Surrogate-model predictions

α-quartz GeO2 (P3121), extra Co atom between lattice sites with an extra Cu atom between lattice sites as its nearest neighbour / ML-estimated HSE06 (remark: shallow levels aren't counted) / ε(+4/+3) referenced to the valence band edge 0.57 eV
rutile TiO2, complex of Nb in place of one Ti atom and W substituting for Ti / estimated HSE06 (remark: shallow levels aren't counted) / transition level above valence band (+2/+1) 3 eV
SiC, Ti substituting Si and migrating via a Si vacancy carrying total charge +2, 4H / ML-estimated HSE06 / long-range migration barrier 5.87 eV
Y2O3 (Ia-3), Se on interstitial sites carrying total charge -2, bixbyite / ML-predicted HSE06 / long-range migration barrier 1.65 eV